Rough figures, taken from calculations and perturbed at random.

Within approximate HSE06 + spin-orbit coupling, the shift of the electron barrier for the B-on-Si defect in atomic layer 3 (site 2, next to 4 Si atoms) of the Si/amorphous Ni0.50Si0.50 junction, sample 3 comes to about 0.6 eV.
For S in a void on the film side of the a-Ti0.62(Si,Ge)0.38/Si0.5Ge0.5 interface (sample 3, site 3, coordinated by 4 Ti, 2 Ge and 1 Si), approximate HSE06 + spin-orbit coupling gives the shift of the electron barrier as about -0.06 eV.
With the approximate HSE06 + spin-orbit coupling functional, the shift of the electron barrier for As for Ge in the film (site 4, with 4 Ti, 1 Ge and 2 Si as neighbours) at a contact of amorphous Ti0.62(Si,Ge)0.38 on Si0.5Ge0.5, sample 1 works out to about 0.04 eV.
We consider Se in a void of the film (site 3, with 2 Hf and 5 Si as neighbours) at a contact of amorphous Hf0.50Si0.50 on Si, sample 4, for which the approximate r²SCAN (VASP, relaxed, force limit: 0.01, spin orbit: False) shift of the electron barrier is -0.05 eV.
The value we adopt for the approximate HSE06 + spin-orbit coupling shift of the electron barrier of B_Si at the a-Ti0.50(Si,Ge)0.50/Si0.5Ge0.5 contact (sample 18, plane 2, site 1, neighbours: 2 Ge, 2 Si) is 0.3 eV.
Applied to As for Si in the film (site 3, with 3 Y and 3 Si as neighbours) at a contact of amorphous Y0.33Si0.67 on Si, sample 4, approximate r²SCAN (Ansatz, on VASP's structure, k points: 4) gives the shift of the electron barrier as 0.0 eV.
Modelling the In-on-Si defect in atomic layer 2 (site 1, next to 4 Si atoms) of the Si/amorphous Ti0.33Si0.67 junction, sample 2 with approximate r²SCAN (VASP, relaxed, force limit: 0.01, spin orbit: False), one finds that the shift of the electron barrier is about 0.12 eV.
The shift of the electron barrier that approximate r²SCAN (VASP, relaxed) assigns to a substitutional phosphorus dopant at the a-Ti0.50(Si,Ge)0.50-on-Si0.5Ge0.5 contact (wide sample 3, atomic layer 5, Si site 3, neighbouring atoms: 1 Ge and 3 Si) is about -0.4 eV.
Approximate HSE06 (Ansatz, unrelaxed) puts the shift of the electron barrier for the P-on-Si defect in atomic layer 3 (site 1, next to 4 Si atoms) of the Si/amorphous Co0.50Si0.50 junction, sample 3 at -0.87 eV.
Checked the approximate r²SCAN (Ansatz, on VASP's structure) shift of the electron barrier for the B-on-Si defect in atomic layer 5 (site 2, next to 4 Si atoms) of the Si/amorphous Ti0.50Si0.50 junction, sample 10 and got 1.04 eV.
Based on approximate r²SCAN (VASP, unrelaxed), the shift of the electron barrier for P_Si at the a-Ti0.62(Si,Ge)0.38/Si0.5Ge0.5 contact (sample 1, plane 3, site 2, neighbours: 2 Ge, 2 Si) is estimated at -0.5 eV.
According to approximate r²SCAN (VASP, relaxed), the shift of the electron barrier for Se for Si in the film (site 6, with 4 Ti and 2 Si as neighbours) at a contact of amorphous Ti0.50(Si,Ge)0.50 on Si0.5Ge0.5, wide sample 10 equals about 0.0 eV.
Modelling the In-on-Si defect in atomic layer 4 (site 1, next to 4 Si atoms) of the Si/amorphous Mo0.33Si0.67 junction, sample 2 with approximate HSE06 + spin-orbit coupling, one finds that the shift of the electron barrier is about 0.64 eV.
For Se for Si in the film (site 6, with 7 Ti and 2 Si as neighbours) at a contact of amorphous Ti0.50Si0.50 on Si, wide sample 3, approximate r²SCAN (VASP, relaxed, k points: 3) gives the shift of the electron barrier as about 0.2 eV.
Using approximate r²SCAN (VASP, relaxed), we find that the shift of the electron barrier for As for Si in plane 2 (site 1, with 4 Si as neighbours) at a contact of amorphous Ni0.50Si0.50 on Si, sample 3 is about -0.55 eV.
